- Si(100)–EuSi₂ interface, with Se segregation: ML-r²SCAN with HSE06 band edges (remark: this method failed a lab check) n-type Schottky barrier 0.51 eV
- La2Sb on ZnO(0001): ML-r²SCAN with HSE06 band edges (remark: this method failed a lab check) n-type Schottky barrier -0.50 eV
- GaAs(110)–LaNi₃ interface: ML-r²SCAN with HSE06 band edges (remark: this method failed a lab check) n-type Schottky barrier 0.55 eV
- CdTe(001)–Cr₃Si interface: ML-r²SCAN with HSE06 band edges (remark: this method failed a lab check) n-type Schottky barrier 0.46 eV
- AlGaN₂(0001̄)–PdGe interface: ML-r²SCAN with HSE06 band edges (remark: this method failed a lab check) n-type Schottky barrier 2.42 eV
- In₂AsP(001)–LaH₂ interface: ML-r²SCAN with HSE06 band edges (remark: this method failed a lab check) n-type Schottky barrier -0.39 eV
- GaN(101̄0)–TaRu interface: ML-r²SCAN with HSE06 band edges (remark: this method failed a lab check) n-type Schottky barrier 0.70 eV
- ErBi on AlGaSb2(001): ML-r²SCAN with HSE06 band edges (remark: this method failed a lab check; 4f levels left out) n-type Schottky barrier 0.41 eV